Estimates for ideal, clean interfaces

Formula & Theory & Remark & Interfacial work of separation [J m⁻²] \\
\hline
LaMg$_3$(110) [Fm$\bar{3}$m] on Zn(0001) [P6$_3$/mmc] & ML-estimated r²SCAN+rVV10 & - & 1.77 \\
PrMg(100) [Pm$\bar{3}$m] on Co$_2$AlSi$_2$(01$\bar{1}$1) [P$\bar{3}$m1] & ML-estimated r²SCAN+rVV10 & - & 2.86 \\
R-3m PtCoO2(0001) on P63/mmc Zr(0001) & ML-estimated r²SCAN+rVV10 & - & 7.05 \\
InVO$_4$(010) [Cmcm] on InGaO$_3$(0001) [P6$_3$/mmc] & ML-estimated r²SCAN+rVV10 & - & 1.79 \\
C2/m CuAl(11-2) on P-6m2 MoP(0001) & ML-estimated r²SCAN+rVV10 & - & 4.06 \\
Ti$_5$Al$_2$C$_3$(0001) [R$\bar{3}$m] on SnF$_3$(111) [Fm$\bar{3}$m] & ML-estimated r²SCAN+rVV10 & this method failed a lab check: work of separation & 3.92 \\
PtAl(110) [P2$_1$3] on Os(10$\bar{1}$1) [P6$_3$/mmc] & ML-estimated r²SCAN+rVV10 & - & 4.22 \\
Au(111) on TaC(001) (rock salt structure) & ML-estimated r²SCAN+rVV10 & this method has passed no lab check, and failed one on pairs that react & 1.83 \\
P4/mmm MnGa(001) on R-3 CaSnO3(10-14) & ML-estimated r²SCAN+rVV10 & this method failed a lab check: work of separation & 2.03 \\
Im-3m Cr(100) on Ia-3 Dy2O3(110) & ML-estimated r²SCAN+rVV10 & this method failed a lab check: work of separation & 1.87 \\
Ba(110) on Ti2N(110) (anti-rutile structure) & ML-estimated r²SCAN+rVV10 & this method has passed no lab check, and failed one on pairs that react & 1.69 \\
Hf$_3$AlN(010) [Cmcm] on Y$_3$Ge$_5$(010) [Fdd2] & ML-estimated r²SCAN+rVV10 & - & 2.92 \\
Ni(001) on top of CaCO$_3$(10$\bar{1}$4) & ML-estimated r²SCAN+rVV10 & this method failed a lab check: a work of adhesion's change between two substrates & 0.93 \\
Pm-3m PdCu3(110) on C2/c Ta6S(100) & ML-estimated r²SCAN+rVV10 & - & 3.67 \\
WSi$_2$(101) [I4/mmm] on Sc$_2$O$_2$S(0001) [P6$_3$/mmc] & ML-estimated r²SCAN+rVV10 & this method failed a lab check: work of separation & 0.85 \\
Hf$_3$Te$_2$(001) [I4/mmm] on Ho(0001) [P6$_3$/mmc] & ML-estimated r²SCAN+rVV10 & - & 1.48 \\